Neural-network predictions

At the ML-r2SCAN+U and HSE06 level, Li3Lu2Fe3NiSn3O16 in P-4 shows an ε(0) of 15.
At the ML-r2SCAN with HSE06 band edges level, TaSi2 deposited on GaN(000-1) (remark: this method failed a lab check) shows an n-SBH of 0.1 eV.
According to ML-r2SCAN+rVV10, glassy (Al2O3)0.537(SiO2)0.374(B2O3)0.089 (remark: a learned potential made the glass) has a formation energy per atom of -3.1 eV per atom.
According to ML-r2SCAN, Sr2Au2Si3 in Cmcm has a bare plasma frequency ω_pl of 3.1 eV.
According to ML-HSE06, Ta3SeCl7 in P3m1 has an estimated band gap of 1.6 eV.
According to ML-HSE06, the (100) surface of MgFeF4 in Cmmm (from the bulk band edges) has a VBM depth below vacuum of 6.5 eV.
According to ML-r2SCAN+rVV10, Ba5PdHf4O14 in P4/m has an electron effective mass m* of 1.9 m_0.
According to ML-r2SCAN on a learned potential's paths, gallium vacancy (V_Ga) diffusion in YMg2Ga9 in P4/mmm (path: the easiest) has an E_mig of 0.4 eV.
According to ML-r2SCAN, amorphous SiO2/HfO2 with an oxide layer of 75% Ag and 25% Gd (remark: a learned potential made the glass; this method failed a lab check; the HfO2 is largely crystalline) has a ΔVt of -0.89 V.
According to ML-r2SCAN+rVV10, CaSO4(100) deposited on tetragonal PbTiO3(100) (remark: this method failed a lab check) has a work of separation of 0.7 J m⁻².
At the ML-r2SCAN level, the a-SiO2/a-HfO2 interface with Nd–Ge oxide interlayer (cation ratio 75:25) (remark: a learned potential made the glass; this method failed a lab check; the HfO2 is largely crystalline) shows a ΔVt of -0.46 V.
At the ML-r2SCAN+rVV10 with HSE06 band edges level, Pt(111) on LiTaO3(10−10) (lithium niobate structure) shows an n-SBH of 2.3 eV.